Approximate values from a learned model for materials that may not exist (not simulated directly)

When a (001)-oriented NaY(CO3)2 surface [C2/c] (from the bulk band edges) is calculated with ML-hybrid DFT (HSE06), the valence band maximum below the vacuum level is 8.14 eV.
We ran ML-DFT (r2SCAN) on a (110)-oriented MgZn6V12O24 surface [P1] (from the bulk band edges) and found that its valence band maximum below the vacuum level is 3.85 eV.
When a (010)-oriented CsBiS2 surface [C2/c] (from the bulk band edges) is calculated with ML-hybrid DFT (HSE06), the valence band maximum below the vacuum level is 4.72 eV.
We ran ML-hybrid DFT (HSE06) on a (102)-oriented RbMg4As2P surface [P4/mmm] (from the bulk band edges) and found that its valence band maximum below the vacuum level is 4.23 eV.